Machine-learning estimates, not calculations

We ran ML-HSE on the (La_{Si} + Na_{Si}) complex in disilicon dinitride oxide in Cmc21 (remark: shallow levels aren't counted) and found that its E(+/0) - E_VBM is 0.79 eV. We ran ML-HSE on Ba on Sn's site next to Si on Sn's site in rutile SnO2 in P42/mnm (remark: shallow levels aren't counted) and found that its E(−/2−) - E_VBM is 1.7 eV.